Surrogate-model predictions for known or invented materials (not calculations).

Within ML-r2SCAN meta-GGA, Zn<sub>2</sub>LaCaTi in P4/mmm, tetragonal is found to have an interband part of Im ε(ω) at a photon energy of 1.5 eV of 24.8.

Within ML-r2SCAN meta-GGA, V<sub>6</sub>WRh in Pm-3, cubic is found to have an interband part of Im ε(ω) at a photon energy of 1.5 eV of 48.4.

Within ML-r2SCAN meta-GGA, ZrMn5 in P6/mmm is found to have an interband part of Im ε(ω) at a photon energy of 1.5 eV of 27.9.

In<sub>3</sub>ZrC<sub>8</sub> in P3m1, trigonal was studied in ML-r2SCAN meta-GGA, where its interband part of Im ε(ω) at a photon energy of 1.5 eV equals 7.1.